Machine-learning estimates (not simulated directly)

With ML-r2SCAN+rVV10, we obtain for the (101) surface of NaTe2 (Pbca) a surface energy γ of 0.29 J/m2.
Calculations on the (131) surface of Cs2HfTe3 (C2/m) with ML-r2SCAN meta-GGA yield a surface energy γ of 0.16 J/m2.
With ML-r2SCAN meta-GGA, we obtain for tetragonal KInS2(301) surface (#140) a surface energy γ of 0.36 J/m2.
Calculations on the (100) surface of Cu8Ga7VSe8S8 (C2) with ML-r2SCAN meta-GGA yield a surface energy γ of 0.57 J/m2.